* tetragonal TaNi5P2Pd2 (I4/mmm): ML-r²SCAN interband ε2 at 0.75 eV 44
* monoclinic La6Bi3Te2S (C2/m): ML-r2SCAN+rVV10 cohesive energy including spin-orbit coupling 4.9 eV atom⁻¹
* hexagonal Y-Ba-Ca compound YBa6Ca (P-6m2): ML-r²SCAN single-crystal elastic constant C33 24 GPa
* TiFe2Si2 (I4/mmm): ML-r²SCAN ρ0λ along the best axis 21 ×10⁻¹⁶ Ω m²
* triclinic NiSi3P2 (P1): ML-r²SCAN formation energy E_f calculated with spin–orbit coupling (SOC) -0.3 eV atom⁻¹
* SrTiO3 (100) [Pm-3m]/Pb2ZrTiO6 (110) [I4mm] [perovskite (100)] heterojunction: ML-r2SCAN+rVV10 with HSE06 band edges ΔEc (SrTiO3 relative to Pb2ZrTiO6) -0.8 eV
* tetragonal potassium magnesium bismuth antimonide K2Mg2BiSb (P4mm): ML-r2SCAN+SOC spin splitting ΔEVB 0.0 meV
* glassy 73.4SiO2-23.4La2O3-3.2B2O3 (mol%): ML-r2SCAN with HSE06's shift (remark: a learned potential made the glass; this method failed a lab check) refractive index (633 nm) 1.73